Rough figures, taken from calculations and perturbed at random.

This section concerns MgS1−xTex (x = 0.6875)/ZnTe (substrate: ZnTe(001)), whose conduction band discontinuity ΔE_c (positive if higher in the second layer) in approximate HSE06 + spin-orbit coupling is 0.0 eV.
The short answer is that the approximate dielectric-dependent hybrid + spin-orbit coupling conduction band discontinuity ΔE_c (positive if higher in the second layer) for LaScxIn1−xO3 (x = 0.25)/KTaO3 (substrate: LaSc0.25In0.75O3(001)) (remark: this method failed a lab check: barrier for electrons) is about -2.01 eV.
Note that the approximate HSE06 + spin-orbit coupling conduction band discontinuity ΔE_c (positive if higher in the second layer) for AlAs0.0625P0.9375/Al0.1875Ga0.8125P on AlAs0.0625P0.9375(001) is about 0.60 eV.
Within the approximate HSE06 + spin-orbit coupling approximation, the conduction band discontinuity ΔE_c (positive if higher in the second layer) for ZnxMg1−xSe (x = 0.8125)/ZnxMg1−xS (x = 0.875) (substrate: Zn0.6875Cd0.3125S(001)) takes the value 0.01 eV.
For CdS1−xTex (x = 0.625)/CdSe1−xTex (x = 0.9375) (substrate: CdSe0.625Te0.375(001)), we find the approximate HSE06 + spin-orbit coupling conduction band discontinuity ΔE_c (positive if higher in the second layer) to be about 0.22 eV.
[approximate HSE06 + spin-orbit coupling] The conduction band discontinuity ΔE_c (positive if higher in the second layer) for Zn0.4375Cd0.125Mg0.4375S0.125Se0.8125Te0.0625/MgSe on InP(001) is 0.40 eV.
We report the approximate HSE06 + spin-orbit coupling conduction band discontinuity ΔE_c (positive if higher in the second layer) for InxAl1−xAs (x = 0.125)/AlxGa1−xAs (x = 0.4375) (substrate: GaAs(001)) as about 0.43 eV.
The approximate dielectric-dependent hybrid + spin-orbit coupling data give the conduction band discontinuity ΔE_c (positive if higher in the second layer) for CaZrxSn1−xO3 (x = 0.75)/BaTiO3 (substrate: BaTiO3(001)) (remark: this method failed a lab check: barrier for electrons) as -2.5 eV.
For the conduction band discontinuity ΔE_c (positive if higher in the second layer) for In0.125Ga0.875As0.8125P0.1875/InxAl1−xP (x = 0.375) (substrate: GaAs(001)), the approximate HSE06 + spin-orbit coupling value is 0.1 eV.
